Wherever a method is named below, the value is a machine-learned estimate of what it would give, not a calculation or measurement. Some random noise has been added.

The ML-estimated r²SCAN result for the relaxed work of adhesion of V-ended V2AlC(0001) coated with Bi(0001), with a sheet density of 2.6e14 H atoms per cm² at the boundary (remark: not checked against measurements) is 1.72 J m⁻².
According to ML-estimated r²SCAN, the relaxed work of separation (impurity left on the energetically preferred surface) for Al(111) bonded to LiF(001) with 9.2e14 B atoms per square centimetre in between (remark: not checked against measurements) equals 0.6 J m⁻².
Applied to CuPd(110) on WO2(100) with F at a dose of 6.3e14 cm^-2 between them (remark: this method has passed no lab check, and failed one on pairs that react), ML-estimated r2SCAN+rVV10 gives the work of separation (relaxed separated slabs minus the joined interface, per unit area, with the impurity on its preferred side) as about 0.9 J m⁻².
Evaluating the relaxed film-substrate work of separation for the Os(0001)/Nb2O5(111) junction incorporating Al at 4.0 atoms per nm² (remark: this method failed a lab check: a work of adhesion's change between two substrates) with ML-estimated r2SCAN+rVV10 gives about 2.3 J m⁻².
The interfacial work of separation (both surfaces relaxed, impurity retained by the one that binds it more strongly) for the Ag(001)/Ta-ended Ta2AlC(0001) junction incorporating H at 9.2 atoms per nm² (remark: not checked against measurements), according to ML-estimated r²SCAN, is 1.6 J m⁻².
At the ML-estimated r²SCAN level, the relaxed separation energy per unit area for the CuZn(110)/Sr2TiO4(001) boundary decorated with H at an areal density of 4.4 nm^-2 (remark: not checked against measurements) is 0.61 J m⁻².
Applied to Rh(111) bonded to KBr(001) with an amount of C equivalent to 3/4 ML in between (remark: not checked against measurements), ML-estimated r²SCAN gives the work of separation (relaxed separated slabs minus the joined interface, per unit area, with the impurity on its preferred side) as about 0.2 J m⁻².
Within the ML-estimated r²SCAN approximation, the impurity-modified work of separation for Sn(100) on Co-ended CoSi(111) with C impurities at 4.5e14 cm⁻² where the two meet (remark: not checked against measurements) takes the value 1.2 J m⁻².
What does ML-estimated r2SCAN+rVV10 give for the work of separation (relaxed separated slabs minus the joined interface, per unit area, with the impurity on its preferred side) of the interface between Mo(110) and KCl(001) containing 4.6e14 atoms/cm² of P (remark: this method failed a lab check: a work of adhesion's change between two substrates)? 0.66 J m⁻².
For a layer of Ir(111) on a substrate of MgWO4(010) with 0.15 ML of C sandwiched between them (remark: not checked against measurements), the film-substrate work of separation (including relaxation, with the impurity remaining on the surface where it is more stable) expected from ML-estimated r²SCAN is about 0.18 J m⁻².
We consider the Ta(110)/Pd2Si(10-11) stack with O at 0.18 monolayer coverage between the layers (remark: not checked against measurements), for which the ML-estimated r²SCAN relaxed film-substrate work of separation is 2.68 J m⁻².
For the relaxed separation work (lower of the values for leaving the impurity on the film or on the substrate) for Sr(111) deposited over 1.43 ML of F on TaN-ended Ta2N(-12-11) (remark: not checked against measurements), the ML-estimated r²SCAN value is about 1.2 J m⁻².
